All values below are estimates from a machine-learned model of what the named method would give, not calculations or measurements. Some random noise has been added.

Next is the Al-Zn pair (Al_i–Zn_i) in Si (elemental silicon), where ML-predicted hybrid DFT (HSE06) puts the binding energy Eb (neutral defects, energy released on pairing) at 0.7 eV.
Applied to a Si vacancy next to Mn substituting for Si (V_Si–Mn_Si) in zinc-blende Si₀.₅Ge₀.₅ (F4̄3m, chemically ordered alloy), ML-predicted hybrid DFT (HSE06) gives the binding energy Eb for neutral defects (positive means attraction) as 0.87 eV.
Estimated interstitial binding energy (relative to the existing neutral cluster and a distant neutral interstitial, positive if bound) for an extra Al atom between lattice sites attached to a vacant site bordered by three Al in substitutional positions in diamond cubic elemental silicon (ML-predicted hybrid DFT (HSE06)): 2.79 eV.
Property: cluster binding energy (isolated neutral vacancy and dopants minus the neutral cluster); system: a dopant-vacancy complex of composition AlGe2V in diamond cubic Si; ML-predicted hybrid DFT (HSE06) value: 3.07 eV.
The ML-predicted hybrid DFT (HSE06) result for the complex binding energy (energy released on pairing) for neutral pair from neutral constituents of a complex of the oxygen interstitial and gold at the germanium position (O_i–Au_Ge) in zinc blende SiGe (ordered alloy) is 0.40 eV.
For reference, the ML-predicted hybrid DFT (HSE06) trap binding energy (last interstitial only, all species neutral, positive if trapped) for interstitial Ni trapped by a vacancy with one Sn on neighbouring lattice sites in diamond-cubic Ge (Fd-3m) is 2.33 eV.
The binding energy of the added interstitial that ML-predicted hybrid DFT (HSE06) assigns to the complex formed when interstitial Fe joins the dopant-decorated vacancy ZnV in α-Ge (remark: all defects neutral) is about 3.47 eV.
For the B-Bi pair (Bᵢ–Bi_Ge) in zinc-blende SiGe (#216, an ordered alloy), ML-predicted hybrid DFT (HSE06) gives the E_bind (neutral pair from neutral constituents, energy released on pairing) as 1.02 eV.
For the Cl-F pair (ClGe–FGe) in diamond-cubic Ge (Fd-3m), the association energy (neutral defects, energy released on pairing) expected from ML-predicted hybrid DFT (HSE06) is 2.4 eV.
The ML-predicted hybrid DFT (HSE06) stepwise interstitial binding energy for a single Pt interstitial trapped by a dopant-vacancy complex of composition Zn2V in Si (remark: all defects neutral) is 3.45 eV.
